Rough figures, taken from calculations and perturbed at random.

Approximate hybrid DFT (HSE06) predicts the metastable (2−/1−) thermodynamic transition level below the conduction band edge for the Si-N pair (Si<sub>Sc</sub>–N<sub>O</sub>) in cubic Sc<sub>2</sub>O<sub>3</sub> to be about 0.73 eV.
What does approximate hybrid DFT (HSE06) give for the metastable (1−/0) thermodynamic transition level below the conduction band edge of Ge on Zr's site next to Ta on Zr's site in monoclinic ZrO2 (P21/c)? about 1.96 eV.
The predicted metastable (0/1+) thermodynamic transition level below the conduction band edge for a vacancy of Te next to a vacancy of Te in ZnTe (F-43m) (remark: v_Te–v_Te can rearrange into a lower defect), using approximate hybrid DFT (HSE06), is about 1.53 eV.
The table lists the approximate hybrid DFT (HSE06) metastable (1−/0) thermodynamic transition level below the conduction band edge for the vacancy-Al pair (Va<sub>In</sub>–Al<sub>Ga</sub>) in InGaZnO<sub>4</sub> (P2/m, atomically ordered alloy) (remark: the host may rearrange around Al_Ga–v_In(0); Al_Ga–v_In can rearrange into a lower defect) as about 1.86 eV.
Based on approximate hybrid DFT (HSE06), the metastable (3−/2−) thermodynamic transition level below the conduction band edge for the P-B pair (P<sub>Si</sub>–B<sub>Si</sub>) in beta-Si<sub>3</sub>N<sub>4</sub> (P6<sub>3</sub>/m) is estimated at about 0.16 eV.
